compound & symmetry & theory & birefringence at a wavelength of 589 nm \\
\hline
phosphorus pentoxide & P4$_{1}$2$_{1}$2 & ML-r2SCAN shifted to the HSE06 gap & 0.014 \\